Properties predicted by machine learning for materials that may not exist (not calculations)

compound, symmetry, system, theory, remark, result
MgHg2Cd2Te5, C2, (001) surface, ML-r²SCAN, -, ionization energy 5.6 eV
(111)-oriented Ba5CaO6 surface, C2/m, from the bulk band edges, ML-r²SCAN, -, ionization energy 3.1 eV
interface between tantalum(110) and potassium magnesium fluoride (110), -, -, ML-r2SCAN+rVV10 with HSE06 band edges, -, electron barrier height 2.9 eV
a-Y2Te3/InGaAs2, -, -, ML-r2SCAN with hybrid band edges, a learned potential made the glass; this method failed a lab check, CBM of Y2Te3 relative to InGaAs2 1.8 eV